To the reader: each result here is what a machine-learned model estimates the named functional would give, not a calculation or measurement. Some random noise has been added.

Using ML-predicted HSE06, we find that the total association energy (energy released when the vacancy and all dopants come together, all species neutral) for a vacant site bordered by two In and two C in substitutional positions in diamond cubic Si is 3.65 eV.
The ML-predicted HSE06 result for the pair binding energy (neutral charge states, negative if unbound) of the nearest-neighbour configuration of N on the S sublattice and a single B adatom in 1L-WS2 is about 2.9 eV.
We report the ML-predicted r2SCAN+rVV10 relaxed film-substrate work of separation for the Au(001)/V-terminated VB2(0001) junction incorporating Mg at a coverage of 0.82 ML (remark: this method has passed no lab check, and failed one on pairs that react) as about 2.9 J m⁻².
When Cu(111) deposited over 7.2 atoms/nm² of S on WO3(010) (remark: this method failed a lab check: a work of adhesion's change between two substrates) is treated with ML-predicted r2SCAN+rVV10, the film-substrate work of separation (including relaxation, with the impurity remaining on the surface where it is more stable) is about 0.4 J m⁻².
Question: For the O interstitial at the interface between Ag and Ge(111) (remark: an idealized interface), what is the energy of segregation (dopant at the optimal interface site minus dopant in the semiconductor) in ML-predicted r2SCAN? Answer: about 0.0 eV.
Checked the ML-predicted r2SCAN segregation energy (energy change on moving the dopant from inside the semiconductor to its most stable interface site) for Se occupying one Si site sitting between the Ir2Si film and the SiGe(110) surface (remark: an idealized interface) and got -2.2 eV.
If ML-predicted r2SCAN is used for the interface between Re(0001) and WO3(010) containing H at an areal density of 9.9 nm^-2 (remark: not checked against measurements), the resulting separation energy per unit area (after relaxation, impurity kept on the side that minimizes the energy) is about 0.47 J m⁻².
Estimated binding energy (positive if they attract) (between neutral defects) for a defect pair of a vacant oxygen site and a sodium-on-hafnium substitution in monoclinic HfO2 (P2_1/c) (ML-predicted HSE06): about 7.7 eV.
For a Se substitutional on O next to F in an interstitial position in alpha-quartz SiO2 (No. 154), ML-predicted HSE06 gives the binding energy (positive if they attract) (between neutral defects) as 0.2 eV.
For Co on Ge's site next to interstitial Pt in diamond-cubic Ge (Fd-3m), the ML-predicted HSE06 complex binding energy for neutral defects (energy released on pairing) is 1.6 eV.
As for a film of Sb(0001) on WO2(111) with 6.4 atoms of H per square nanometre at the interface (remark: this method has passed no lab check, and failed one on pairs that react), the relaxed film-substrate work of separation with ML-predicted r2SCAN+rVV10 comes out at 0.4 J m⁻².
For the bulk-to-interface segregation energy for the W/Si(111) interface with a substitutional Sb atom (remark: an idealized interface), the ML-predicted r2SCAN value is about -0.59 eV.
For the (Au_i + Be_In) complex in CuAu-type InGaAs2 (ordered mixed crystal), we find the ML-predicted HSE06 complex binding energy (positive = bound) for neutral defects to be 0.99 eV.
Question: For interstitial Cr trapped by a vacancy decorated with one Sn on adjacent substitutional sites in diamond cubic Si (Fd-3m), what is the neutral-interstitial binding energy in ML-predicted HSE06? Answer: 2.2 eV.
Estimated segregation energy (negative when the best interface site is more stable than a site inside the semiconductor) for an extra Nb atom between lattice sites at the Si(001) face beneath a layer of Zn (remark: an idealized interface) (ML-predicted r2SCAN): -1.1 eV.
For reference, the ML-predicted r2SCAN interfacial work of separation (both surfaces relaxed, impurity retained by the one that binds it more strongly) for TaN-terminated Ta2N(11-21) covered first with a sheet density of 7.8e14 Zr atoms per cm² and then with TiAl(101) (remark: not checked against measurements) is 2.9 J m⁻².
